Estimates from a network trained on simulations (not first-principles results)

[ML-r2SCAN shifted to the HSE06 gap] Zn3AlAs3 (space group Pnma): refractive index extrapolated to infinite wavelength = 3.69
[ML-r2SCAN shifted to the HSE06 gap] Li4TlBiO6 (space group C2): refractive index extrapolated to infinite wavelength = 2.05
[ML-r2SCAN+rVV10 shifted to the HSE06 gap] C5H4CuN2O4 (space group P21/c): refractive index extrapolated to infinite wavelength = 1.75
[ML-r2SCAN+rVV10 shifted to the HSE06 gap] Na3UGe2S6 (space group C2/m): refractive index extrapolated to infinite wavelength = 2.71
[ML-r2SCAN shifted to the HSE06 gap] RbTi(CO3)(PO4) (space group P21): refractive index extrapolated to infinite wavelength = 1.69
[ML-r2SCAN shifted to the HSE06 gap] VIn2BF10 (space group P-1): refractive index extrapolated to infinite wavelength = 1.593
[ML-r2SCAN+U shifted to the HSE06 gap] CaFe2Sb2(PO4)6 (space group R-3): refractive index extrapolated to infinite wavelength = 1.70
[ML-r2SCAN shifted to the HSE06 gap] RbAgIrF6 (space group P312): refractive index extrapolated to infinite wavelength = 1.561
[ML-r2SCAN+U shifted to the HSE06 gap] Ca30ZnCoO32 (space group P4/mmm): refractive index extrapolated to infinite wavelength = 1.80
[ML-r2SCAN shifted to the HSE06 gap] PbCaAl2F10 (space group I4/mmm): refractive index extrapolated to infinite wavelength = 1.505
[ML-r2SCAN shifted to the HSE06 gap] Sm2GeW4O17 (space group I4/mmm): refractive index extrapolated to infinite wavelength = 1.87
[ML-r2SCAN shifted to the HSE06 gap] MgMn4S5 (space group R-3m): refractive index extrapolated to infinite wavelength = 2.56
[ML-r2SCAN shifted to the HSE06 gap] Fr4Ac5In5Te6 (space group C2/c): refractive index extrapolated to infinite wavelength = 3.20
[ML-r2SCAN+rVV10 shifted to the HSE06 gap] Li2CaGe2Te4 (space group R-3m): refractive index extrapolated to infinite wavelength = 3.42
[ML-r2SCAN+rVV10 shifted to the HSE06 gap] AcOBr (space group P4/nmm): refractive index extrapolated to infinite wavelength = 2.00
[ML-r2SCAN+rVV10 shifted to the HSE06 gap] RbNaMg2As2 (space group P3m1): refractive index extrapolated to infinite wavelength = 2.60